Learned estimates of DFT results:

Lu2Ge2O7 (space group Fd-3m), interstitial copper atom
functional: ML-r²SCAN, against HSE06's band edges
energy separation between the deepest defect level and the nearest band edge: 1.7 eV

Sb3Ga5O12 (space group Ia-3d), interstitial hydrogen atom
functional: ML-r²SCAN, against HSE06's band edges
energy separation between the deepest defect level and the nearest band edge: 1.3 eV

Mg2SnSe2I2 (space group R-3m), interstitial hydrogen atom
functional: ML-r²SCAN+rVV10, against HSE06's band edges
energy separation between the deepest defect level and the nearest band edge: 0.45 eV

Ca2GeS4 (space group I-4), substitutional cesium on the calcium site
functional: ML-r²SCAN, against HSE06's band edges
energy separation between the deepest defect level and the nearest band edge: 1.0 eV

Mg6PtRe5I36 (space group P321), Li on Mg's site
functional: ML-r²SCAN+rVV10, against HSE06's band edges
energy separation between the deepest defect level and the nearest band edge: 0.6 eV

Ag2Bi2SeS3 (space group C2), Ga on S's site
functional: ML-r²SCAN, against HSE06's band edges
energy separation between the deepest defect level and the nearest band edge: 0.43 eV

Ba3(VO)2(PO4)4 (space group P-1), substitutional silicon on the vanadium site
functional: ML-r²SCAN, against HSE06's band edges
energy separation between the deepest defect level and the nearest band edge: 1.6 eV

RbErZnSe3 (space group Cmcm), substitutional tin on the zinc site
functional: ML-r²SCAN+rVV10, against HSE06's band edges
remark: 4f levels left out
energy separation between the deepest defect level and the nearest band edge: 1.3 eV